Values estimated by a neural network for real and hypothetical materials (not first-principles results).

ML-r²SCAN+rVV10 with HSE06 band edges run on Fm-3m Pt(110) on R-3 NiTiO3(0001) (remark: this method failed a lab check) finished: φBn = 1.7 eV
ML-r²SCAN+rVV10 with HSE06 band edges run on orthorhombic Cu₃Sn(100)/tetragonal RbAgO(110) contact (remark: this method failed a lab check) finished: φBn = 0.9 eV
ML-r²SCAN+rVV10 with HSE06 band edges run on α2-Ti₃Al(0001)/cubic PbTiO₃(100) contact (remark: this method failed a lab check) finished: φBn = 0.1 eV
ML-r²SCAN+rVV10 with HSE06 band edges run on tetragonal TiAl₃(112)/wurtzite-stannite Cu₂MgSiSe₄(110) contact (remark: this method failed a lab check) finished: φBn = 1.0 eV
ML-r²SCAN+rVV10 with HSE06 band edges run on β-W(100)/grossite CaAl₄O₇(100) contact (remark: this method failed a lab check) finished: φBn = 1.6 eV
ML-r²SCAN+rVV10 with HSE06 band edges run on Fd-3m NdMg2(110) on P-3m1 BaMg2P2(10-11) (remark: this method failed a lab check; 4f levels left out) finished: φBn = 0.2 eV
ML-r²SCAN+rVV10 with HSE06 band edges run on P6/mmm NbAu2(11-20) on Fm-3m Cs2ZrCl6(100) (remark: this method failed a lab check) finished: φBn = 1.2 eV
ML-r²SCAN+rVV10 with HSE06 band edges run on monoclinic Hf₂Te(100)/tetragonal LaCuOS(102) contact (remark: this method failed a lab check) finished: φBn = 1.1 eV
ML-r²SCAN+rVV10 with HSE06 band edges run on cubic HoTl(110)/rhombohedral InSe(0001) contact (remark: this method failed a lab check; 4f levels left out) finished: φBn = 0.5 eV
ML-r²SCAN+rVV10 with HSE06 band edges run on fcc Ag(100)/orthorhombic LaFeO₃(110) contact, coincidence cell 3 (remark: this method failed a lab check) finished: φBn = 1.3 eV
ML-r²SCAN+rVV10 with HSE06 band edges run on orthorhombic CrB(010)/tetragonal LaCuOSe(101) contact (remark: this method failed a lab check) finished: φBn = 1.3 eV
ML-r²SCAN+rVV10 with HSE06 band edges run on fcc Ag(111)/hexagonal BeO(112̄0) contact (remark: this method failed a lab check) finished: φBn = 4.8 eV
ML-r²SCAN+rVV10 with HSE06 band edges run on tetragonal CuAl₂(110)/α-Cr₂O₃(011̄2) contact, coincidence cell 2 (remark: this method failed a lab check) finished: φBn = 1.5 eV
ML-r²SCAN+rVV10 with HSE06 band edges run on MAX-phase Ti₂AlN(0001)/rock-salt LiF(100) contact (remark: this method failed a lab check) finished: φBn = 4.8 eV
ML-r²SCAN+rVV10 with HSE06 band edges run on Im-3m K(100) on P4/nmm SnO(001) (remark: this method failed a lab check) finished: φBn = -0.4 eV
ML-r²SCAN+rVV10 with HSE06 band edges run on Heusler Co₂MnSn(100)/zinc-blende AlSb(100) contact, coincidence cell 2 (remark: this method failed a lab check) finished: φBn = 1.1 eV
ML-r²SCAN+rVV10 with HSE06 band edges run on fcc Rh(100)/cubic KMgF₃(100) contact (remark: this method failed a lab check) finished: φBn = 4.5 eV
ML-r²SCAN+rVV10 with HSE06 band edges run on Pm-3m YPd3(100) on I-42m Cu2HgGeS4(110) (remark: this method failed a lab check) finished: φBn = 0.4 eV
ML-r²SCAN+rVV10 with HSE06 band edges run on C49 ZrSi₂(010)/hexagonal Si₃N₄(101̄0) contact (remark: this method failed a lab check) finished: φBn = 3.3 eV
ML-r²SCAN+rVV10 with HSE06 band edges run on Fm-3m Al(111) on I-42d CdGeAs2(110), fit 2 (remark: this method failed a lab check) finished: φBn = 0.0 eV
ML-r²SCAN+rVV10 with HSE06 band edges run on C15 MgCu₂(111)/orthorhombic CaCl₂(010) contact (remark: this method failed a lab check) finished: φBn = 2.6 eV
ML-r²SCAN+rVV10 with HSE06 band edges run on CsCl-type PrCd(100)/hexagonal SrAgP(0001) contact (remark: this method failed a lab check; 4f levels left out) finished: φBn = 0.7 eV
ML-r²SCAN+rVV10 with HSE06 band edges run on Fm-3m NbN(100) on R-3m RbTmO2(0001) (remark: this method failed a lab check; 4f levels left out) finished: φBn = 4.4 eV
ML-r²SCAN+rVV10 with HSE06 band edges run on rhombohedral Ni₃Se₂(101̄1)/orthorhombic TaVO₅(100) contact (remark: this method failed a lab check) finished: φBn = 0.1 eV